crystal & space group & case & theory & remark & result \\
\hline
ZnBe2Se3 & Cc & Gd on Zn's site & ML-r²SCAN with HSE06 band edges & further charges may be stable; 4f levels left out & E(1+/0) - E_VBM 2.91 eV \\
Zr8Co2Rh & #12 & - & ML-DFT-r2SCAN & - & predicted energy gap 0.00 eV \\
Au8Zn2Ge & #8 & - & ML-DFT-r2SCAN & - & predicted energy gap 0.00 eV \\
BaLa2Ga2As4 & #14 & - & ML-DFT-r2SCAN & - & predicted energy gap 0.37 eV \\
Fm-3m NaBr(100) on F-43m TmNiSb(110) & - & - & ML-r²SCAN+rVV10 with HSE06 band edges & 4f levels left out & VBO (NaBr relative to TmNiSb) -4.49 eV \\
CaLaFeHfO6 & #2 & - & ML-r²SCAN+U & without LO-TO splitting & maximum zone-center phonon frequency (no LO-TO splitting) 737 cm-1 \\
a-B0.54In0.29W0.17O1.75 & - & - & ML-r²SCAN+rVV10 & a learned potential made the glass & Young modulus 55 GPa \\
Sr2Fe3Se3Te2 & Pbam & - & ML-DFT-r2SCAN & - & electron band mass 7.5 m0 \\
KTa0.5Sb0.5O3/KNbO3 interface (substrate: LaGaO3(001)) & - & - & an ML model of a dielectric-dependent hybrid + spin-orbit coupling & this method failed a lab check & CBO (KNbO3 relative to KTa0.5Sb0.5O3) -1.98 eV \\
Ba0.5Pb0.5Hf0.75Ti0.25O3/BaSnO3 interface (substrate: KTaO3(001)) & - & - & an ML model of a dielectric-dependent hybrid + spin-orbit coupling & this method failed a lab check & CBO (BaSnO3 relative to Ba0.5Pb0.5Hf0.75Ti0.25O3) -1.25 eV \\
P3121 B2O3(01-11) on Fm-3m Rb2S(111) & - & - & ML-r²SCAN+rVV10 & this method failed a lab check & ideal work of separation (W_sep) 0.23 J m-2 \\
a-Ga0.12Ge0.48Se0.2S0.2 & - & - & an ML model of a learned potential & - & density ρ 4.36 g cm⁻³ \\